A fitted model's guesses for real and hypothetical materials.

| Formula | Symmetry | System | Theory | Remark | Result |
|---|---|---|---|---|---|
| Co | Fm-3m | dilute Sc solute | ML-r2SCAN meta-GGA | - | heat of solution with respect to the pure elemental solute 0.1 eV |
| non-crystalline boron tungsten phosphorus oxide (W/(B+W+P) = 0.39, P/(B+W+P) = 0.12) | - | - | ML-r²SCAN with HSE06's shift | a learned potential made the glass; this method failed a lab check | predicted Eg (Tauc) 4.3 eV |
| I4/mmm NbPd3(112) on Ia-3 Y2O3(110) | - | - | ML-r²SCAN+rVV10 with HSE06 band edges | this method failed a lab check | ΦBn 1.8 eV |
| BaZr0.25Ti0.75O3/K0.5Na0.5NbO3 on a (001) Ba0.5Pb0.5Hf0.25Ti0.75O3 substrate | - | - | an ML model of a dielectric-dependent hybrid + SOC | this method failed a lab check | VBM of BaZr0.25Ti0.75O3 relative to K0.5Na0.5NbO3 -0.1 eV |
| film of LaIr5 on AlGaSb2 (001) | - | - | ML-r²SCAN with HSE06 band edges | this method failed a lab check | ΦBn 0.4 eV |
| bilayer Ta2SiTe4 | - | - | ML-r²SCAN+rVV10 | this method failed a lab check | separation work 0.34 J/m^2 |
| NiGaZnSrBa | Cmmm | - | ML-r2SCAN meta-GGA | - | ΔEf -0.3 eV per atom |
| AlRhRuSc | Pmmm | - | ML-r2SCAN meta-GGA | - | rigidity modulus 87 GPa |